# Predictions of a model fitted to DFT for real and hypothetical materials (not calculations)

With ML-r²SCAN+rVV10, we obtain for monolayer Sb$_{2}$Te$_{3}$ on a TaSe$_{2}$ electrode an unrelaxed work of adhesion of 0.30 J m-2.